Estimates only: a machine-learned model predicted what each named method would give, and no value below is a calculation or measurement. Some random noise has been added.

Note on Bi at a site normally held by N with S occupying one N site as its nearest neighbour in GaN (P63mc): pairing energy (isolated neutral defects minus neutral pair, positive if bound) with surrogate HSE06 is 0.36 eV.
The surrogate r2SCAN number for the interfacial work of separation (both surfaces relaxed, impurity retained by the one that binds it more strongly) of Cu(111)/rutile-type SnO2(101) with 4.9e14 atoms/cm² of O between film and substrate (remark: not checked against measurements) is 1.5 J/m2.
The value we adopt for the surrogate HSE06 association energy (energy released on pairing, with all species neutral) of the Ag_i defect directly beside an extra Na atom between lattice sites in anatase TiO2 is 0.6 eV.
If surrogate r2SCAN is used for TaC(110) (rock salt structure) covered first with 1.57 ML of Cl and then with La(111) (remark: not checked against measurements), the resulting relaxed work of separation is 1.6 J/m2.
Based on surrogate r2SCAN, the work of separation after relaxation for an overlayer of Ta(110) on AlF3(10-10) (rhombohedral trifluoride structure) with 12.5 C atoms per square nanometre at the buried interface (remark: not checked against measurements) is estimated at about 1.19 J/m².
Modelling an interface holding P at 0.17 monolayer coverage between Ag(111) and rutile-type IrO2(110) (remark: this method has passed no lab check, and failed one on pairs that react) with surrogate r2SCAN+rVV10, one finds that the relaxed work of separation (impurity left on the energetically preferred surface) is about 1.52 J/m2.
Turning to a defect pair in tetragonal SrTiO3 with one C atom in place of a host Ti atom next to a vacancy left by a missing O atom, the surrogate HSE06 neutral-state binding energy amounts to 1.41 eV.
Turning to Bi at a site normally held by Si with a single Cr interstitial as its nearest neighbour in SiGe, ordered as zinc blende (the real alloy is random), the surrogate HSE06 pair binding energy (neutral charge states, negative if unbound) amounts to -0.11 eV.
Applied to the nearest-neighbour pair of the Na interstitial and Sb substituting for Ge in SiGe, surrogate HSE06 gives the binding energy (neutral pair relative to its separate neutral parts, positive if bound) as 0.1 eV.
Based on surrogate r2SCAN, the interface segregation energy (lowest-energy interface site minus semiconductor bulk site) for the amorphous La0.9Ga0.1O1.5/SiGe(001) heterointerface hosting a single Nb interstitial (remark: an idealized interface; a learned potential made the glass) is estimated at about -1.9 eV.
In surrogate r2SCAN+rVV10, the relaxed work of separation (impurity left on the energetically preferred surface) associated with α-cristobalite-type SiO2(101) covered first with H at a dose of 2.4e14 cm^-2 and then with Cu(001) (remark: this method failed a lab check: a work of adhesion's change between two substrates) is about 0.3 J/m².
As for TaN on SiGe(110) with substitutional Ga at the interface (remark: an idealized interface), the best-site segregation energy (interface minus semiconductor interior) with surrogate r2SCAN comes out at about -0.3 eV.
